ML estimates for known or invented materials.

[ML-r2SCAN] ZrOsGe in P-62m: single-crystal elastic constant C12 = 137 GPa
[ML-r2SCAN] Ti2MnZnAl4 in P4/mmm: single-crystal elastic constant C12 = 54 GPa
[ML-r2SCAN] CaIr3Si2 in P6/mmm: single-crystal elastic constant C12 = 97 GPa
[ML-r²SCAN+rVV10] Tb2Ge2O7 in P1: single-crystal elastic constant C12 = 101 GPa
[ML-r2SCAN] La2Ru5Rh2 in Cm: single-crystal elastic constant C12 = 140 GPa
[ML-r2SCAN] Mg6Zn4Ge15Pd3Au2 in Cm: single-crystal elastic constant C12 = 59 GPa
[ML-r2SCAN] Sc3TiGa8 in R3m: single-crystal elastic constant C12 = 55 GPa
[ML-r2SCAN] Ta2NiAl in I4/mmm: single-crystal elastic constant C12 = 178 GPa